# Approximate values from a learned model for real and hypothetical materials (not simulated directly)

Compound; Symmetry; Functional; Phonon free energy at 50 K [meV per atom]
Y2HgS4; No. 227; ML-r²SCAN; 32.4
RbLaSiS4; P21; ML-r2SCAN+rVV10; 39.0
C3IrO8; P-43m; ML-r²SCAN; 116.9
InSnF7; No. 4; ML-r²SCAN; 53.3
Y4Rh3; No. 220; ML-r²SCAN; 20.3
PmAgIn2; No. 63; ML-r²SCAN; 16.8
YSc(BO3)2; No. 148; ML-r²SCAN; 96.6
ErPdGe; No. 216; ML-r²SCAN; 21.1